Approximate values: calculated results with some random noise added.

Density functional theory with approximate r2SCAN puts the energy of the highest saddle point for an impurity jump for vacancy-assisted diffusion of substitutional ruthenium on cobalt sites in hexagonal Co (P6$_3$/mmc, hcp) at 0.88 eV.
According to approximate HSE06, the energy of the highest saddle point for an impurity jump for vacancy-assisted diffusion of substitutional strontium on germanium sites in tetragonal GeO$_2$ (P4$_2$/mnm, rutile, net charge -6) (remark: The guest and the vacancy have formal charges of one sign, so they may repel, and be kept together only by the definition) equals about 2.06 eV.
We report the approximate HSE06 energy of the highest saddle point for an impurity jump for vacancy-assisted diffusion of substitutional fluorine on oxygen sites in rhombohedral Al$_2$O$_3$ (R$\bar{3}$c, corundum, singly positive) (remark: At the highest saddle the closed shell isn't the lowest electronic state) as about 4.8 eV.
Using approximate HSE06, we find that the energy of the highest saddle point for an impurity jump for Sn migration by the vacancy mechanism in YOF (R-3m, rhombohedral, on Y's site, paired with a vacancy of Y, charge -2) is 2.12 eV.
The energy of the highest saddle point for an impurity jump for vacancy-assisted diffusion of substitutional vanadium on platinum sites in cubic Pt (Fm$\bar{3}$m, fcc) (remark: In r2SCAN the guest polarises the host, so that the supercell has 14 Bohr magnetons at the lowest form, and 4 at the saddle), according to approximate r2SCAN, is about 1.73 eV.
The approximate r2SCAN prediction for the energy of the highest saddle point for an impurity jump of vacancy-assisted diffusion of substitutional gold on nickel sites in cubic NiSi$_2$ (Fm$\bar{3}$m, fluorite-type) (remark: In r2SCAN the search met a form with two or more host atoms on other elements' sites, 3.1 eV under the path's top) is about 1.25 eV.
In the approximate HSE06 description of vacancy-assisted diffusion of substitutional fluorine on oxygen sites in tetragonal SnO (P4/nmm, tetragonal, singly positive), the energy of the highest saddle point for an impurity jump is 1.40 eV.
If you need the energy of the highest saddle point for an impurity jump for vacancy-assisted diffusion of substitutional gallium on silicon sites in cubic Si (Fd$\bar{3}$m, diamond-cubic, singly negative, unpaired electrons: 2), approximate HSE06 gives 0.25 eV.
Next is Zn migration by the vacancy mechanism in GaAs (F-43m, zinc-blende, on Ga's site, paired with a vacancy of Ga, charge -4) (remark: The guest and the vacancy have formal charges of one sign, so they may repel, and be kept together only by the definition), where approximate HSE06 puts the energy of the highest saddle point for an impurity jump at 1.8 eV.
In this work, the energy of the highest saddle point for an impurity jump for Ga migration by the vacancy mechanism in ZrO2 (P21/c, monoclinic, on Zr's site, paired with a vacancy of Zr, charge -5) (remark: The guest and the vacancy have formal charges of one sign, so they may repel, and be kept together only by the definition) at the approximate HSE06 level is about 2.0 eV.
Density functional theory with approximate r2SCAN puts the energy of the highest saddle point for an impurity jump for vacancy-assisted diffusion of substitutional zinc on boron sites in cubic BAs (F$\bar{4}$3m, zinc-blende, net charge -4) (remark: The guest and the vacancy have formal charges of one sign, so they may repel, and be kept together only by the definition; In r2SCAN a form with the empty site further from the guest, or the host further rearranged, lies up to 0.2 eV below the lowest compact form; The r2SCAN search in 216 sites also met a path whose top is at only about 3.1 eV) at 1.56 eV.
Method: approximate HSE06; property: energy of the highest saddle point for an impurity jump; structure: vacancy-assisted diffusion of substitutional selenium on germanium sites in cubic Ge (Fd$\bar{3}$m, diamond-cubic, doubly negative); value: 0.76 eV.
Evaluating the energy of the highest saddle point for an impurity jump for vacancy-assisted diffusion of substitutional iron on yttrium sites in cubic Y$_2$O$_3$ (Ia$\bar{3}$, bixbyite, triply negative, unpaired electrons: 5) with approximate r2SCAN gives about 1.76 eV.
If approximate HSE06 is used for Mg migration by the vacancy mechanism in GaN (P63mc, wurtzite, on Ga's site, paired with a vacancy of Ga, charge -4) (remark: The guest and the vacancy have formal charges of one sign, so they may repel, and be kept together only by the definition), the resulting energy of the highest saddle point for an impurity jump is 1.68 eV.
